# Properties predicted by machine learning for known or invented materials (not first-principles results)

BrCl3Cs [No. 1] / ML-r2SCAN+rVV10 / effective mass of electrons 2.23 m_e
MgO9P2PdZn [No. 2] / ML-r2SCAN+U / effective mass of electrons 3.9 m_e
O8P2W [No. 62] / ML-r2SCAN / effective mass of electrons 1.57 m_e
Ca2F13Lu3O4Si2 [No. 157] / ML-r2SCAN / effective mass of electrons 0.58 m_e
RbBrO3 (rubidium bromate) [No. 146] / ML-r2SCAN / effective mass of electrons 1.51 m_e
CaNiO5Tm2 [No. 71] / ML-r2SCAN+U / effective mass of electrons 0.79 m_e
C5H5O4Cl [No. 160] / ML-r2SCAN+rVV10 / effective mass of electrons 5.0 m_e
CoKO2 [No. 148] / ML-r2SCAN / effective mass of electrons 5.6 m_e